Machine-learning estimates, not calculations

| crystal | symmetry | case | theory | migration barrier [eV] |
|---|---|---|---|---|
| zinc-blende CdTe | - | diffusion of interstitial sulfur, doubly negative | surrogate HSE06 | 1.06 |
| rock-salt MgO | - | diffusion of interstitial chlorine, singly negative | surrogate HSE06 | 1.39 |
| 3C-SiC | - | diffusion of the Cu_C-Va_C complex, doubly positive | estimated r2SCAN | 4.86 |
| hexagonal La2O3 | - | diffusion of interstitial tantalum, doubly positive | estimated HSE06 | 1.77 |
| zinc-blende GaSb | - | diffusion of interstitial germanium, net charge 0 | estimated HSE06 | 0.68 |
| α-quartz GeO2 | - | diffusion of interstitial cobalt, net charge 0 | ML-estimated r2SCAN | 0.42 |
| monoclinic HfO2 | - | diffusion of interstitial copper, net charge 0 | ML-r2SCAN | 1.9 |
| zircon-type HfSiO4 | - | diffusion of interstitial molybdenum, triply positive | surrogate r2SCAN | 0.99 |
| bulk 2H-WSe2 | - | diffusion of interstitial phosphorus, singly positive | ML-estimated r2SCAN | 1.13 |
| anatase TiO2 | - | diffusion of interstitial ruthenium, singly positive | ML-r2SCAN | 1.24 |
| wurtzite AlN | - | diffusion of the Mn_Al-Va_Al complex, net charge -4 | ML-predicted r2SCAN | 2.48 |
| α-quartz SiO2 | - | diffusion of interstitial boron, singly positive | ML-predicted HSE06 | 1.4 |
| ZrN | Fm-3m | Nb migration by the vacancy mechanism, rock-salt, on N's site, paired with a vacancy of N | ML-estimated r2SCAN | 3.9 |
| monoclinic ZrO2 | - | diffusion of interstitial chromium, net charge +6 | ML-estimated r2SCAN | 2.15 |
| zinc-blende InP | - | diffusion of the Nb_In-Va_In complex, singly negative | surrogate r2SCAN | 1.76 |
| ordered zinc-blende InGaAs2 | - | diffusion of interstitial chromium, doubly positive | ML-estimated r2SCAN | 0.62 |